Q: What does ML-HSE06+D3 give for trigonal Mg3Ge3Te4S2 (P-3m1)?
A: The formation energy is -0.63 eV/atom.

Q: What does ML-r²SCAN give for Zn2Ti3O8 (R-3m)?
A: The mean electron effective mass is 1.27 m_e.

Q: What does ML-r2SCAN+rVV10 with HSE06 band edges give for a cubic KHgF3(110)/tetragonal Dy2O2Te(103) junction (remark: 4f levels left out)?
A: The valence offset (film less substrate) is -2.01 eV.

Task: estimate the ML-r2SCAN+rVV10 result for Rh2SnAs (Pmmn).
Answer: shear modulus 59 GPa

Q: What does ML-r²SCAN give for tetragonal Y2VPt3Si4(001) (P-4m2)?
A: The work function is 3.33 eV.

Q: What does ML-r²SCAN give for Ta5As4 on AlAs(110)?
A: The interface energy is 1.31 J/m².

Task: estimate the ML-r²SCAN result for trigonal Co8B4As3N9 (P3m1).
Answer: shear modulus 69 GPa

Task: estimate the ML-DD-RSH-CAM result for Dy on Cd's site in CdTe (P6422) (remark: further charges may be stable; 4f levels left out).
Answer: transition level above valence band (+1/0) 1.03 eV